compound  space group  method  result
PbSnB2S6  P1  ML-r2SCAN meta-GGA  vibrational free energy F_vib at T = 200 K 36.1 meV per atom
CsK2TlI6  R-3  ML-r²SCAN+rVV10  m_n* parallel to the (001) plane 0.90 m₀